Estimates, from a fitted model

Each compound, then its ML-estimated highest phonon frequency [cm^-1]
Bi(BS2)3 | 956
Se4N6O2 | 1441
NdFe3(PrO3)4 | 660
SrGeV2O8 | 972
PdSbO | 431
Mn2Bi3Br3N4O15 | 1445
CeSeI | 187
HfSn12 | 160
FeP0.95As0.05Se3 | 506
LaSbTe3 (space group R-3m) | 166
Nb0.1V0.9S2 | 423
Zr4AlO3 (space group P63/mmc, No. 194) | 512
RbS2 | 533
AgGa0.67In0.33Te2 (space group I-42d) | 206
SrNd2Cu2O6 (space group C2/c, No. 15) | 594
TiBrS | 399
Al1.5Sn0.5O3.104 (space group Ia-3) | 871
Ca2CdCu3B2O9 | 1261
CaSr2Al2N4 | 758
LaCuAsO | 376
RbS3 | 506
Sb3BiO9 | 842
Fe1.96Ga0.04O3 | 646
Cd0.94Mg0.06Cr2O4 (space group Fd-3m, No. 227) | 670